Surrogate-model predictions

| Crystal | System | Functional | Remark | Result |
|---|---|---|---|---|
| magnesium oxide (MgO) | In substituting for Mg adjacent to B substituting for Mg | estimated DFT-HSE06 | shallow levels aren't counted | E(0/2+) - E_VBM 5.15 eV |
| ceria (CeO₂) | Fe interstitial adjacent to In substituting for Ce | ML-estimated DFT-HSE06 | shallow levels aren't counted | E(2+/3+) - E_VBM 1.05 eV |